Properties predicted by machine learning for possibly hypothetical materials (not calculations):

monolayer WSi₂N₄ in contact with NiSi₂(111) | ML-r2SCAN+rVV10 with HSE06 band edges (remark: this method failed a lab check) | electron injection barrier: 1.47 eV